Neural-network predictions (not first-principles results).

ML-r2SCAN+rVV10 with HSE06 band edges run on CuAu(101) on MgF2(110) (rutile structure) finished: electron barrier = 3.19 eV